Estimated by a model fitted to DFT

Task: estimate the estimated r2SCAN+rVV10 result for ScB2 (11-20)/MgB2 (10-10).
Answer: work of separation W_sep 4.43 J/m²

Q: What does estimated r2SCAN+rVV10 give for P4/nmm BaHCl(001) on Pm-3m K3OI(110)?
A: The work of separation W_sep is 0.13 J/m².

Q: What does estimated r2SCAN+rVV10 give for MgIn2S4 (100)/ZnSe (100)?
A: The work of separation W_sep is 1.47 J/m².

Q: What does estimated r2SCAN+rVV10 give for Be (0001)/V5Si3 (101)?
A: The work of separation W_sep is 3.3 J/m².

Q: What does estimated r2SCAN+rVV10 give for CoGa (110)/CaIn2P2 (10-10) (remark: this method failed a lab check: work of separation)?
A: The work of separation W_sep is 1 J/m².

Q: What does estimated r2SCAN+rVV10 give for α-MoB-type WB (112) with a CuPd (110) overlayer (remark: this method has passed no lab check, and failed one on pairs that react)?
A: The work of separation W_sep is 3.83 J/m².

Task: estimate the estimated r2SCAN+rVV10 result for F-43m NiMnSb(100) on Pm-3m ScAl3(111).
Answer: work of separation W_sep 2.92 J/m²

Task: estimate the estimated r2SCAN+rVV10 result for Fm-3m LaN(100) on Pnma InSbS3(001).
Answer: work of separation W_sep 0.71 J/m²